Machine-learning estimates, not calculations

Q: What does ML-predicted r2SCAN+rVV10 give for YN(100) with a GeAsSe(001) overlayer?
A: The separation work is 0.6 J/m^2.

Q: What does ML-predicted r2SCAN+rVV10 give for Fm-3m Au(110) on P21/c As2S3(010) (remark: this method failed a lab check: work of separation)?
A: The separation work is 0.71 J/m^2.